All results below come from a machine-learned surrogate that estimates what the named method would give; none is a calculation or measurement. Some random noise has been added.

Applied to Hf<sub>i</sub>–Te<sub>Ge</sub> in germanium, ML-HSE gives the pairing energy for neutral defects (positive = bound) as about 1.3 eV.
The value we adopt for the ML-HSE binding energy (positive if they attract) (between neutral defects) of Sb on Ge's site next to Y on Si's site in zinc-blende SiGe (F-43m, an ordered alloy) is 1.8 eV.
ML-HSE predicts the interstitial detachment energy (cost of moving the added interstitial far from the cluster, all species neutral) for the complex formed when a single Pd interstitial joins a cluster of two N substituted next to a vacancy in diamond-cubic Ge (Fd-3m) to be 2.69 eV.
For a system consisting of the Co–N complex (Co_{Si}–N_{Ge}) in zinc-blende SiGe (ordered alloy), the ML-HSE E_bind (positive means attraction) for neutral defects is 2.11 eV.
For Co on Ge's site next to interstitial Sc in zinc-blende SiGe (F-43m, an ordered alloy), the E_bind for neutral defects (isolated defects minus complex) at the ML-HSE level of theory is 2.6 eV.
We report the ML-HSE interstitial trapping energy for interstitial Mo attached to a dopant-vacancy complex of composition P4V in diamond-cubic Ge (Fd-3m, #227) (remark: all defects neutral) as 3.7 eV.
With exchange and correlation described by ML-HSE, the pair binding energy (neutral defects, energy released on pairing) for a boron–beryllium defect pair (B_i–Be_Ge) in α-germanium is 1.8 eV.
